Crystal & Method & Schottky barrier height for electrons [eV] \\
\hline
Pd(111)–Zr-terminated CaZrO3(010) interface & ML-r²SCAN+rVV10 with HSE06 band edges & 2.94 \\
Ir(111)–YVO4(110) interface & ML-r²SCAN+rVV10 with HSE06 band edges & 0.72 \\